Predictions of a model fitted to DFT for real and hypothetical materials.

C14H14Cl2N2OFe (space group P-1) by ML-r2SCAN+rVV10 → electron effective mass 9 m_0
LaAl3Te6 (space group I422) by ML-r2SCAN+rVV10 → electron effective mass 0.5 m_0
LiCa2MnN4 (space group P2_1/m, No. 11) by ML-r2SCAN → electron effective mass 1.3 m_0
La2AgScTe5 (space group Cmc21) by ML-r2SCAN+rVV10 → electron effective mass 0.6 m_0
CdMnBr4 (space group R-3m) by ML-r2SCAN+U+rVV10 → electron effective mass 0.4 m_0
YZrBiO5 (space group R-3, No. 148) by ML-r2SCAN → electron effective mass 1.3 m_0
B7H8P4 (space group P-1, No. 2) by ML-r2SCAN+rVV10 → electron effective mass 2.3 m_0
CaMn3O(PO4)3 (space group P2_1/m, No. 11) by ML-r2SCAN+U → electron effective mass 1.5 m_0
Pt2Re6Se11 (space group R-3c, No. 167) by ML-r2SCAN → electron effective mass 1.9 m_0
GdTa3S9 (space group Pnma, No. 62) by ML-r2SCAN → electron effective mass 1.1 m_0
CuC2N3H2 (space group P-1) by ML-r2SCAN+rVV10 → electron effective mass 1.7 m_0
Cu2MgS2 (space group P-3m1, No. 164) by ML-r2SCAN → electron effective mass 0.21 m_0
CdAg2GeSb4S10 (space group P-4) by ML-r2SCAN, without spin-orbit coupling, over all directions → electron effective mass 0.7 m_0
IrSe2F2 (space group C2/m) by ML-r2SCAN+rVV10 → electron effective mass 1.0 m_0
silver thioarsenate (space group P-43n, No. 218) by ML-r2SCAN → electron effective mass 0.19 m_0
KCo(AsS4)2 (space group C2/m, No. 12) by ML-r2SCAN+U → electron effective mass 1.5 m_0
Ba3PdS2 (space group Imm2) by ML-r2SCAN+rVV10 → electron effective mass 0.6 m_0
TeI2Cl (space group Cc, No. 9) by ML-r2SCAN+rVV10 → electron effective mass 1.0 m_0
MnFeF6 (space group P-3, No. 147) by ML-r2SCAN+U → electron effective mass 3 m_0
C18H16FI (space group P-1) by ML-r2SCAN+rVV10 → electron effective mass 5 m_0
CaPdCl6 (space group C2/m) by ML-r2SCAN+rVV10 → electron effective mass 1.7 m_0
C11H9ClN2O2 (space group P-1, No. 2) by ML-r2SCAN+rVV10 → electron effective mass 7 m_0
Cs2CoCuF6 (space group P-3m1) by ML-r2SCAN → electron effective mass 13 m_0
Nd3MgAlS7 (space group P6_3, No. 173) by ML-r2SCAN → electron effective mass 1.1 m_0
K4IrAgSn9 (space group Fmm2, No. 42) by ML-r2SCAN+rVV10 → electron effective mass 0.6 m_0
RbBiSF2 (space group Cmcm, No. 63) by ML-r2SCAN → electron effective mass 0.6 m_0
BaCd(SeO3)2 (space group Pnma, No. 62) by ML-r2SCAN → electron effective mass 1.7 m_0
Rb2YNpTe4 (space group P2/m, No. 10) by ML-r2SCAN+rVV10 → electron effective mass 0.5 m_0
Ca2MnTeO6 (space group C2/c, No. 15) by ML-r2SCAN+U → electron effective mass 0.5 m_0
Zn2Si4AsPN10 (space group Cm, No. 8) by ML-r2SCAN → electron effective mass 0.8 m_0
La3NiGaS7 (space group P6_3, No. 173) by ML-r2SCAN → electron effective mass 8 m_0
boron phosphide (space group P6_3mc, No. 186) by ML-r2SCAN, without spin-orbit coupling, over all directions → electron effective mass 0.4 m_0